# A fitted model's guesses for possibly hypothetical materials (not first-principles results)

With ML-r²SCAN+rVV10 with HSE06 band edges, we obtain for single-layer MoTe2/graphite (remark: this method failed a lab check) a Schottky barrier Φn of 0.85 eV.
Calculations on single-layer BiOCl/TiTe2 with ML-r²SCAN+rVV10 with HSE06 band edges (remark: this method failed a lab check) yield a Schottky barrier Φn of 0.31 eV.
Calculations on single-layer PtS2/Td-MoTe2 with ML-r²SCAN+rVV10 with HSE06 band edges (remark: this method failed a lab check) yield a Schottky barrier Φn of 0.71 eV.
With ML-r²SCAN+rVV10 with HSE06 band edges, we obtain for single-layer PtTe2/RuAl(110) (remark: this method failed a lab check) a Schottky barrier Φn of 0.96 eV.
With ML-r²SCAN+rVV10 with HSE06 band edges, we obtain for single-layer HfSe2/TiS2 (remark: this method failed a lab check) a Schottky barrier Φn of 1.03 eV.
With ML-r²SCAN+rVV10 with HSE06 band edges, we obtain for single-layer SnSe/Sn(101) (remark: this method failed a lab check) a Schottky barrier Φn of 0.74 eV.
With ML-r²SCAN+rVV10 with HSE06 band edges, we obtain for single-layer HfS2/Ti(11-20) (remark: this method failed a lab check) a Schottky barrier Φn of 0.60 eV.
With ML-r²SCAN+rVV10 with HSE06 band edges, we obtain for single-layer InSe/Cu3Au(111) (remark: this method failed a lab check) a Schottky barrier Φn of 0.28 eV.